We used a machine-learned model to estimate what the named method would give for every value below; these are not calculations or measurements. Some random noise has been added.

Note that the estimated r2SCAN relaxed separation work (lower of the values for leaving the impurity on the film or on the substrate) for B-ended CuAl2-type Mo2B(001) covered first with a sheet density of 1.2e15 C atoms per cm² and then with In(101) (remark: not checked against measurements) is 0.8 J/m².
Estimated relaxed work of separation (impurity left on the energetically preferred surface) for SrMoO4(001) (scheelite structure) covered first with 11.5 atoms/nm² of H and then with Zn(0001) (remark: this method failed a lab check: a work of adhesion's change between two substrates) (estimated r2SCAN+rVV10): 0.3 J/m².
Note that the estimated r2SCAN+rVV10 relaxed film-substrate work of separation for Mg-ended cubic perovskite-type KMgF3(001) covered first with Zr at 0.62 monolayer coverage and then with RuAl(110) (remark: this method failed a lab check: a work of adhesion's change between two substrates) is 0.7 J/m2.
The predicted interfacial work of separation for Cu(111) on WO3(010) (monoclinic tungsten trioxide structure) with H at 2.7 atoms per nm² where the two meet (remark: this method failed a lab check: a work of adhesion's change between two substrates), using estimated r2SCAN+rVV10, is 0.91 J/m².
Method: estimated r2SCAN+rVV10; property: relaxed separation work (lower of the values for leaving the impurity on the film or on the substrate); structure: the Cr(110)/TaN(10-10) (tungsten carbide structure) junction incorporating B at a coverage of 2/3 ML (remark: this method has passed no lab check, and failed one on pairs that react); value: 2.23 J/m2.
Within the estimated r2SCAN+rVV10 approximation, the film-substrate work of separation (including relaxation, with the impurity remaining on the surface where it is more stable) for an overlayer of Cu(001) on rutile-type MgF2(110) with F at an areal density of 11.4 nm^-2 at the buried interface (remark: this method failed a lab check: a work of adhesion's change between two substrates) takes the value 0.55 J/m2.
The estimated r2SCAN result for the work of separation (relaxed separated slabs minus the joined interface, per unit area, with the impurity on its preferred side) of the Ga(010)/ZrO2(110) (polar orthorhombic hafnia structure) junction incorporating B at 10.8 atoms per nm² (remark: not checked against measurements) is 1.3 J/m2.
The relaxed work of separation (cost per unit area of detaching the film, with the impurity on the more favourable face) for the Ti(0001)/HfC(001) (rock salt structure) interface after the addition of 3.7e14 atoms/cm² of S (remark: this method has passed no lab check, and failed one on pairs that react), according to estimated r2SCAN+rVV10, is 2.75 J/m².
Based on estimated r2SCAN, the relaxed separation energy per unit area for TaC(001) (rock salt structure) covered first with a sheet density of 1.3e15 Ti atoms per cm² and then with Sn(100) (remark: not checked against measurements) is estimated at 2.9 J/m2.
Question: For Bi(0001)/OsB2(110) (ruthenium diboride structure) with 11.9 atoms/nm² of B between film and substrate (remark: this method has passed no lab check, and failed one on pairs that react), what is the relaxed adhesion energy (work per area to split the interface, minimized over which surface keeps the impurity) in estimated r2SCAN+rVV10? Answer: 1.0 J/m².
Density functional theory with estimated r2SCAN+rVV10 puts the relaxed work of separation (impurity left on the energetically preferred surface) for Sr-ended SrMoO3(001) (cubic perovskite structure) coated with Sb(0001), with P at a dose of 2.4e14 cm^-2 at the boundary (remark: this method has passed no lab check, and failed one on pairs that react) at about 0.51 J/m2.
